# Output of a DFT surrogate for materials that may not exist

With ML-HSE06 with spin–orbit coupling, we obtain for the ZnCdTe (62.5% Zn)/Al0.75Ga0.25As0.5625Sb0.4375 interface on a (001) GaSb substrate (remark: this method failed a lab check) a hole barrier from the first layer into the second of -0.20 eV.
Calculations on the GaAsSb (12.5% Sb)/AlGaAs (68.75% Al) interface on a (110) GaAs substrate with ML-HSE06 with spin–orbit coupling (remark: this method failed a lab check) yield a hole barrier from the first layer into the second of 0.63 eV.
Calculations on Ti4MgSe8 (R-3m, No. 166) with ML-r2SCAN+rVV10 yield a predicted band gap of 0.00 eV.
With ML-r2SCAN+rVV10, we obtain for monolayer PtTe2 in contact with Pb(110) a unrelaxed work of separation of 0.55 J/m².
Calculations on MgTi5 (Cmmm, No. 65) with ML-r²SCAN yield a formation energy of 0.07 eV per atom.
Calculations on the point defect Ni_V in V4Bi6CaO20 (P-1, No. 2) with ML-HSE (remark: further charges may be stable) yield a transition level above valence band (0/-1) of 0.98 eV.
Calculations on Rh4PtInMg2Hf2 (P-1, No. 2) with ML-r²SCAN yield a formation energy of -0.83 eV per atom.
Calculations on the point defect Mg_Al in Zr2Al2CaO8 (P-1, No. 2) (growth conditions most conducive to defect formation) with ML-r2SCAN with HSE06 band edges (remark: further charges may be stable) yield a formation energy with Fermi level in mid gap of 0.63 eV.
Calculations on GaAsO4 (C222_1, No. 20) with ML-r²SCAN yield a mean lattice thermal conductivity with one isotope of each element at 300 K by the Boltzmann equation in r2SCAN of 3.6 W/(m K).
With ML-r2SCAN+rVV10, we obtain for a Zn2As2O6(110) slab (C2/m, No. 12) (from the bulk band edges) an ionization energy of 7.01 eV.
Calculations on GaCsP2 (P-42_1m, No. 113) (at 300 kelvin) with ML-r²SCAN yield an isotopically pure lattice thermal conductivity of 1.93 W/(m K).
Calculations on monolayer GaSe in contact with TiN(110) with ML-r2SCAN+rVV10 yield a unrelaxed work of separation of 1.57 J/m².